Estimates only: a machine-learned model predicted what each named method would give, and no value below is a calculation or measurement. Some random noise has been added.

Checked the ML-DFT-HSE06 complex binding energy for neutral defects (positive if bound) for a hydrogen–antimony defect pair (H_{O}–Sb_{O}) in theta-Al2O3 and got 0.4 eV.
In the case of the Ag-on-Mo substitution directly beside one Ag atom in place of a host Mo atom in 1L MoSe2, the binding energy (energy released when two neutral defects form a neutral pair) from ML-DFT-HSE06 is 0.97 eV.
The ML-DFT-HSE06 prediction for the pairing energy (positive if bound) for neutral defects of the F-F pair (FO–FO) in monoclinic ZrO$_{2}$ (P2$_{1}$/c, monoclinic) is about 0.5 eV.
With the ML-DFT-HSE06 functional, the association energy (neutral defects, positive = bound) for C on O's site next to S on O's site in cubic Y2O3 (Ia-3) works out to about 1.9 eV.
At the ML-DFT-HSE06 level, the binding energy (separated minus paired, all defects neutral) for an extra C atom on the monolayer immediately neighbouring substitutional S on the Se site in 1L MoSe2 is -0.96 eV.
If ML-DFT-HSE06 is used for Bi on As's site next to interstitial Cr in cubic BAs (F-43m), the resulting E_bind (positive if bound) for neutral pair from neutral constituents is about 0.6 eV.
The value we adopt for the ML-DFT-HSE06 pairing energy for neutral pair from neutral constituents (positive = bound) of Te on O's site next to interstitial Hf in bixbyite In2O3 (Ia-3) is about 0.26 eV.
For the pair binding energy for substitutional N on the S site in the first coordination shell of C on the S sublattice in 1L MoS2 (remark: all defects neutral), the ML-DFT-HSE06 value is 1.5 eV.
Method: ML-DFT-HSE06; property: binding energy (positive if they attract) (between neutral defects); structure: Sb(O)–Cl(i) in rutile (TiO2); value: about 2.21 eV.
Based on ML-DFT-HSE06, the pairing energy for neutral defects (positive = bound) for the Be-P pair (Be_Hf–P_O) in monoclinic hafnium oxide (P2₁/c, #14) is estimated at about 3.9 eV.
System: a hydrogen–zinc defect pair (H_O–Zn_i) in wurtzite beryllium monoxide (No. 186); functional: ML-DFT-HSE06; binding energy (positive if they attract) (between neutral defects): 3.76 eV.
Using ML-DFT-HSE06, we find that the binding energy (positive if they attract) (between neutral defects) for N on As's site next to Re on Ga's site in zinc-blende GaAs (F-43m) is 0.41 eV.
With the ML-DFT-HSE06 functional, the binding energy (positive if they attract) (between neutral defects) for an As(C)-Li(i) pair in 4H-SiC works out to 0.6 eV.
Note that the ML-DFT-HSE06 pairing energy (neutral pair from neutral constituents, isolated defects minus complex) for a vacancy of B next to Bi on B's site in h-BN (P63/mmc) is about 6.3 eV.
The value we adopt for the ML-DFT-HSE06 binding energy (positive if they attract) (between neutral defects) of a substitutional tin impurity at the aluminum site neighboring an oxygen vacancy in θ-aluminum(III) oxide is 2.5 eV.
